# Values estimated by a neural network for real and hypothetical materials (not calculations)

LiAcNbN₃ (P1̄), phosphorus-for-nitrogen substitution by ML-r2SCAN with HSE06 band edges (remark: further charges may be stable) → transition level ε(+1/0) measured from the VBM 0.7 eV
SrNSeF (P4/nmm), F vacancy by ML-r2SCAN with HSE06 band edges (remark: further charges may be stable) → transition level ε(+1/0) measured from the VBM 1.9 eV
SrSnO₃ (Pnma), antimony-for-tin substitution by ML-DD-RSH-CAM (remark: further charges may be stable) → transition level ε(+1/0) measured from the VBM 4.9 eV
Pu₂P₃N₇ (P2₁2₁2), carbon-for-nitrogen substitution by ML-r2SCAN with HSE06 band edges (remark: further charges may be stable) → transition level ε(+1/0) measured from the VBM 0.3 eV
SiC (P63mc), N on C's site by ML-r2SCAN with HSE06 band edges (remark: further charges may be stable) → transition level ε(+1/0) measured from the VBM 2.9 eV
Ag₂HgSnTe₃S (Cm), yttrium-for-mercury substitution by ML-HSE06 (remark: further charges may be stable) → transition level ε(+1/0) measured from the VBM 0.5 eV
Li₂S₅O₁₆ (C2/c), lithium interstitial by ML-r2SCAN with HSE06 band edges (remark: further charges may be stable) → transition level ε(+1/0) measured from the VBM 5.1 eV
Ba₂PbO₃ (Immm), lead interstitial by ML-HSE06 (remark: further charges may be stable) → transition level ε(+1/0) measured from the VBM 1.9 eV
As2Si3 (Pbcn), P on Si's site by ML-HSE06 (remark: further charges may be stable) → transition level ε(+1/0) measured from the VBM 1.1 eV
SiSn₁₃Ge₂ (Cmc2₁), phosphorus-for-silicon substitution by ML-HSE06 (remark: further charges may be stable) → transition level ε(+1/0) measured from the VBM 0.4 eV
Sr₂Y₃InTeO₁₁ (P3̄m1), fluorine-for-oxygen substitution by ML-r2SCAN with HSE06 band edges (remark: further charges may be stable) → transition level ε(+1/0) measured from the VBM 3.6 eV
PdSnS₃ (C2/m), tin-on-sulfur antisite defect by ML-r2SCAN+rVV10 with HSE06 band edges (remark: further charges may be stable) → transition level ε(+1/0) measured from the VBM 1.0 eV
AgInTeSe (Cc), Tb on Ag's site by ML-r2SCAN+rVV10 with HSE06 band edges (remark: further charges may be stable; 4f levels left out) → transition level ε(+1/0) measured from the VBM 0.9 eV
BaCaMnS₃ (Pnma), barium-on-manganese antisite defect by ML-HSE06 (remark: further charges may be stable) → transition level ε(+1/0) measured from the VBM 0.4 eV
CdZnTe₂ (I4̄2d), tellurium-on-cadmium antisite defect by ML-HSE06 (remark: further charges may be stable) → transition level ε(+1/0) measured from the VBM 0.5 eV
IrPS (P2₁3), chlorine-for-sulfur substitution by ML-DD-RSH-CAM (remark: further charges may be stable) → transition level ε(+1/0) measured from the VBM 2.2 eV
Ca₂GaNbO₆ (I4/m), niobium-on-gallium antisite defect by ML-r2SCAN with HSE06 band edges (remark: further charges may be stable) → transition level ε(+1/0) measured from the VBM 4.2 eV
Ge₂SeS (Pmc2₁), gallium-for-germanium substitution by ML-DD-RSH-CAM (remark: further charges may be stable) → transition level ε(+1/0) measured from the VBM 0.5 eV
Ba(AsF₆)₂ (P1), germanium-for-arsenic substitution by ML-r2SCAN+rVV10 with HSE06 band edges (remark: further charges may be stable) → transition level ε(+1/0) measured from the VBM 1.0 eV
HgBeS₂ (Pna2₁), niobium-for-beryllium substitution by ML-r2SCAN with HSE06 band edges (remark: further charges may be stable) → transition level ε(+1/0) measured from the VBM 2.2 eV
W3MoS8 (P-6m2), W vacancy by ML-r2SCAN+rVV10 with HSE06 band edges (remark: further charges may be stable) → transition level ε(+1/0) measured from the VBM 0.0 eV
Na₁₄Zn₂Si₃O₁₅ (P2/m), sodium interstitial by ML-HSE06 (remark: further charges may be stable) → transition level ε(+1/0) measured from the VBM 4.2 eV
Y₃CuO₆ (P1̄), hydrogen at an interstitial site by ML-HSE06 (remark: further charges may be stable) → transition level ε(+1/0) measured from the VBM 1.1 eV
Sr₂CuO₂Br (R3̄m), lithium-for-strontium substitution by ML-DD-RSH-CAM (remark: further charges may be stable) → transition level ε(+1/0) measured from the VBM 1.0 eV
Ba₂Ge₂S₅ (P2₁/c), sulfur-site vacancy by ML-r2SCAN+rVV10 with HSE06 band edges (remark: further charges may be stable) → transition level ε(+1/0) measured from the VBM 0.8 eV
La₆MoO₁₂ (R3̄), fluorine-for-oxygen substitution by ML-r2SCAN with HSE06 band edges (remark: further charges may be stable) → transition level ε(+1/0) measured from the VBM 2.8 eV
Sr3Ga2O6 (I4/mmm), Si on Ga's site by ML-r2SCAN with HSE06 band edges (remark: further charges may be stable) → transition level ε(+1/0) measured from the VBM 2.8 eV
Sc₂W₃O₁₂ (Pbcn), fluorine-for-oxygen substitution by ML-HSE06 (remark: further charges may be stable) → transition level ε(+1/0) measured from the VBM 4.3 eV
ZnInGaO₄ (R3m), zirconium-for-indium substitution by ML-HSE06 (remark: further charges may be stable) → transition level ε(+1/0) measured from the VBM 3.0 eV
AlMo3O6 (P-1), interstitial O by ML-r2SCAN with HSE06 band edges (remark: further charges may be stable) → transition level ε(+1/0) measured from the VBM 0.5 eV
zinc blende MgS, manganese-for-magnesium substitution by ML-HSE06 (remark: further charges may be stable) → transition level ε(+1/0) measured from the VBM 0.4 eV
ZnSnSb2 (I-42d), Sb on Sn's site by ML-HSE06 (remark: further charges may be stable) → transition level ε(+1/0) measured from the VBM 0.5 eV